Estimated by a model fitted to DFT

| Crystal | Space group | Case | Theory | Result |
|---|---|---|---|---|
| cubic BN | - | Ca occupying one B site paired with one W atom in place of a host B atom at nearest-neighbour distance | ML-estimated HSE06 | pair binding energy for a Fermi level at the conduction band's bottom 0.11 eV |
| wurtzite ZnO | - | Na at a Zn site paired with a Se_O substitution | surrogate HSE06 | binding energy (attraction positive) for Na_Zn(-1) + Se_O(0) → Na_Zn–Se_O(-1) -0.11 eV |
| 4H-SiC | - | extra C atom between lattice sites directly beside an interstitial Cl atom | surrogate HSE06 | binding energy (positive if they attract) (C_i(+2) + Cl_i(+1) → C_i–Cl_i(+3)) 0.18 eV |
| bulk 2H-MoS2 | - | Zr on the Mo site next to a F_i interstitial | surrogate HSE06 | binding energy at E_F = the conduction band's bottom -0.56 eV |
| zircon (ZrSiO4) | - | Fe_Si substitution next to a gallium atom occupying a silicon site | surrogate HSE06 | binding energy (positive if they attract) (Fe_Si(-2) + Ga_Si(-1) → Fe_Si–Ga_Si(-3)) -0.61 eV |
| w-AlN | - | P on Al's site next to Sc on Al's site | estimated HSE06 | binding energy at E_F = mid-gap 0.13 eV |
| crystalline InGaZnO4, with Ga and Zn ordered in rows | - | Li occupying one In site with a single Na interstitial as its nearest neighbour | ML-HSE06 | binding energy evaluated at mid-gap 1.39 eV |
| diamond (C) | - | nearest-neighbor pair of an extra, interstitial Na atom and a Li interstitial | ML-estimated HSE06 | energy released by the reaction Li_i(-1) + Na_i(+1) → Li_i–Na_i(0) 2.72 eV |
| monoclinic ZrO2 | P21/c | nearest-neighbor pair of a Mn_Zr substitution and a C_O substitution | estimated HSE06 | binding energy (positive if they attract) (C_O(+6) + Mn_Zr(-1) → C_O–Mn_Zr(+5)) 2.35 eV |
| Hf0.5Zr0.5O2 in hafnia's polar orthorhombic form, with Hf and Zr in alternate (001) planes | - | complex of yttrium in place of one zirconium atom and a Zr_i interstitial | ML-predicted HSE06 | binding energy (positive if they attract) (between neutral defects) 4.27 eV |
| diamond cubic Si | - | interstitial Ni next to interstitial Ni | ML-predicted HSE06 | neutral-state association energy 0.12 eV |
| monoclinic HfO2 | P21/c | B_Hf-N_O complex | ML-predicted HSE06 | stabilization energy of the pair in B_Hf(0) + N_O(+4) → B_Hf–N_O(+4) 3.89 eV |
| tetragonal SrTiO3 | - | Al_Sr-K_i pair | ML-predicted HSE06 | binding energy (positive if they attract) (Al_Sr(+1) + K_i(+1) → Al_Sr–K_i(+2)) 0.26 eV |
| α-quartz SiO2 | - | P_Si substitutional defect and Sc substituting for Si on neighbouring sites | surrogate HSE06 | binding energy (positive if they attract) (Fermi level at the valence band's top) 0.39 eV |
| theta-Al2O3 | C2/m | oxygen atom at an interstitial site beside carbon replacing an aluminum atom | ML-predicted HSE06 | binding energy (positive if they attract) (between neutral defects) 3.19 eV |
| orthorhombic Si2N2O | - | single Mn interstitial adjacent to a single C atom replacing Si | ML-estimated HSE06 | binding energy (positive if they attract) (C_Si(0) + Mn_i(0) → C_Si–Mn_i(0)) 1.79 eV |